# ML estimates for real and hypothetical materials

Calculations on the rhombohedral MgPdF6(0001)/cubic SiGe(110) heterojunction with ML-r2SCAN+rVV10 with HSE06 band edges yield a valence offset (film less substrate) of -3.39 eV.

Calculations on the cubic KBr(110)/orthorhombic PbBr2(100) heterojunction with ML-r2SCAN+rVV10 with HSE06 band edges yield a valence offset (film less substrate) of -0.07 eV.

With ML-r2SCAN+rVV10 with HSE06 band edges, we obtain for P63/mmc InGaO3(11-20) on P63/mmc WSe2(0001) a valence offset (film less substrate) of -1.68 eV.

Calculations on the cubic LiCl(100)/cubic Ge(110) heterojunction with ML-r2SCAN+rVV10 with HSE06 band edges yield a valence offset (film less substrate) of -3.50 eV.

With ML-r2SCAN+rVV10 with HSE06 band edges, we obtain for the cubic Si(111)/kesterite Cu2ZnSnS4(001) heterojunction a valence offset (film less substrate) of 0.33 eV.

Calculations on the orthorhombic YAlO3(110)/hexagonal MoSe2(0001) heterojunction with ML-r2SCAN+rVV10 with HSE06 band edges yield a valence offset (film less substrate) of -2.25 eV.

With ML-r2SCAN+rVV10 with HSE06 band edges, we obtain for the antifluorite Li2O(111)/6H SiC(0001)A heterojunction, lattice match 2 a valence offset (film less substrate) of -2.94 eV.

Calculations on R3m BaTiO3(11-20) on P-3m1 SrMg2As2(10-11) with ML-r2SCAN+rVV10 with HSE06 band edges yield a valence offset (film less substrate) of -3.46 eV.

Calculations on the rutile CoF2(100)/cubic CaSe(100) heterojunction with ML-r2SCAN+rVV10 with HSE06 band edges yield a valence offset (film less substrate) of -1.96 eV.

Calculations on the cubic Ca3SnO(110)/fluorite CaF2(111) heterojunction with ML-r2SCAN+rVV10 with HSE06 band edges yield a valence offset (film less substrate) of 7.04 eV.

With ML-r2SCAN+rVV10 with HSE06 band edges, we obtain for the orthorhombic Sb2S3(100)/trigonal La2O3(0001) heterojunction a valence offset (film less substrate) of 1.11 eV.

With ML-r2SCAN+rVV10 with HSE06 band edges, we obtain for the tetragonal TlInTe2(100)/TiO2(110) [P42/mnm] heterojunction a valence offset (film less substrate) of 2.50 eV.

With ML-r2SCAN+rVV10 with HSE06 band edges, we obtain for the rocksaline MgMoN2(10-10)/monoclinic TaON(100) heterojunction a valence offset (film less substrate) of 3.05 eV.

With ML-r2SCAN+rVV10 with HSE06 band edges, we obtain for the tetragonal ZnF2(100)/rock-salt LiH(100) heterojunction a valence offset (film less substrate) of -3.74 eV.

Calculations on P4mm BaTiO3(100) on Cmc21 SrBi2Ta2O9(100) with ML-r2SCAN+rVV10 with HSE06 band edges yield a valence offset (film less substrate) of 0.22 eV.

Calculations on the palmierite-type Sr3V2O8(0001)/cubic CrN(100) heterojunction with ML-r2SCAN+rVV10 with HSE06 band edges yield a valence offset (film less substrate) of -3.33 eV.